* PbCoNbO6 [P-31c]: ML-r2SCAN+U energy of formation -1.78 eV per atom
* NiSn2 [Fm-3m], (110) surface: an ML model of the study of adsorption in HSE06 (starting from r2SCAN's structures) adsorption energy of O by HSE06 0.93 eV
* amorphous Ge0.37Si0.16Sb0.13Te0.19S0.15: an ML model of a learned potential density 4.44 g/cm³
* Sr6Nd3HoO12 [P-1]: ML-r2SCAN electronic permittivity 3.72